Properties predicted by machine learning for materials that may not exist:

Calculations on CsRbHfO3 in No. 1 (at 300 K) with ML-DFT-r2SCAN yield a lattice thermal conductivity κ_pure of isotopically pure material of 1.06 W/(m·K).
Calculations on amorphous 54HfO2·36PbO·10TiO2 with ML-r2SCAN+rVV10 (remark: a learned potential made the glass) yield a density of 8.50 g cm⁻³.
Calculations on MoAs2O7 in I4mm with ML-r2SCANh (remark: without LO-TO splitting) yield a maximum zone-center phonon frequency (no LO-TO splitting) of 1043 cm^-1.
Calculations on amorphous 75GeO2·25SrO with ML-DFT-r2SCAN (remark: a learned potential made the glass) yield a static k value of 8.9.
Calculations on AcPuZn2As2O2 in No. 12 with ML-DFT-r2SCAN yield a conduction-band effective mass of 3.7 m_0.
With ML-r2SCAN+rVV10 with HSE06 band edges, we obtain for LaSe(100) on GaP(111)B (remark: this method failed a lab check) an n-SBH of 1.13 eV.
Calculations on a-Ge30Se60S10 with ML-DFT-r2SCAN (remark: a learned potential made the glass) yield a static k value of 7.47.
Calculations on amorphous Si77Lu23 oxide with ML-r2SCAN with HSE06's shift (remark: a learned potential made the glass; this method failed a lab check) yield a predicted Tauc gap of 6.50 eV.
With ML-DFT-r2SCAN, we obtain for the GaAs(110)/Yb3Ge5 interface a specific interface energy γi of 0.05 J m-2.
Calculations on the (010) surface of Al5P3S3 in Cc with ML-DFT-r2SCAN yield an IP of 6.17 eV.
With ML-DFT-PBEsol, we obtain for a (331)-oriented TiNbRu2 surface in No. 225 an E_vac − EF of 4.17 eV.
Calculations on SrNi2GeAs in No. 107 with ML-DFT-r2SCAN (remark: without LO-TO splitting) yield a maximum zone-center phonon frequency (no LO-TO splitting) of 244 cm^-1.
With ML-DFT-r2SCAN, we obtain for Zr50W19Fe14B17 metallic glass (remark: a learned potential made the glass) a density of 8.71 g cm⁻³.
Calculations on Ag16CdBe7Ge8S32 in No. 82 with ML-DFT-r2SCAN yield an E_form of -0.51 eV atom⁻¹.
Calculations on the In0.25Ga0.75As0.0625P0.9375–AlAs heterointerface (substrate: InP(001)) with ML-HSE06 with spin–orbit coupling (remark: this method failed a lab check) yield an Ec(second layer) - Ec(first layer) of 0.11 eV.
Calculations on Tl3ErSe3 in R-3 with ML-DFT-r2SCAN yield a G-modulus of 12.8 GPa.
Calculations on Ni5Ir2Zn in No. 42 with ML-DFT-r2SCAN yield a predicted energy gap of 0.00 eV.
With ML-r2SCAN+rVV10, we obtain for bilayer NbBr3 (remark: this method failed a lab check) a work of separation of 0.215 J m-2.
With ML-r2SCAN+rVV10, we obtain for amorphous 80.2Al2O3·19.8CaO (remark: a learned potential made the glass) a Young's modulus of elasticity of 139 GPa.
With ML-DFT-HSE06, we obtain for Ca5V3O12Cl in P63/m an ε∞ of 3.27.
With ML-DD-r2SCANH with spin-orbit coupling, we obtain for KBa4Ga2B8O18Br3 in No. 102 a predicted energy gap of 6.79 eV.
Calculations on Ba2La3Ti2V3Cu2O18 in No. 81 with ML-r2SCANh yield a predicted energy gap of 1.12 eV.
Calculations on SrHfNbS2 in No. 87 with ML-r2SCAN+rVV10 yield an average linear thermal expansivity at room temperature of 9.3 10⁻⁶/K.
Calculations on KMn(PO4)2 in No. 13 with ML-r2SCAN+U yield a conduction-band effective mass of 2.20 m_0.